Estimates for ideal, clean interfaces

{"formula": "Pm-3m YbIn(110) on Fm-3m ThN(111)", "xc": "surrogate r2SCAN+rVV10", "work of separation [J m⁻²]": 2.03}
{"formula": "R-3m MoB2(10-14) on P63/mmc Ta2AlC(0001)", "xc": "surrogate r2SCAN+rVV10", "work of separation [J m⁻²]": 5.17}
{"formula": "SrMg(110) on Pb(100)", "xc": "surrogate r2SCAN+rVV10", "work of separation [J m⁻²]": 1.26}
{"formula": "LuRh2(111) on Ti2C(111)", "xc": "surrogate r2SCAN+rVV10", "work of separation [J m⁻²]": 5.6}
{"formula": "FeB(210) on PaAs2(001)", "xc": "surrogate r2SCAN+rVV10", "work of separation [J m⁻²]": 2.12}
{"formula": "RuTe2(100) on AgScO2(01-12)", "xc": "surrogate r2SCAN+rVV10", "work of separation [J m⁻²]": 0.64}
{"formula": "TaB(101) covered by Co(0001)", "xc": "surrogate r2SCAN+rVV10", "remark": "this method has passed no lab check, and failed one on pairs that react", "work of separation [J m⁻²]": 4}
{"formula": "MoSi2(110) on Ru(0001)", "xc": "surrogate r2SCAN+rVV10", "work of separation [J m⁻²]": 5.29}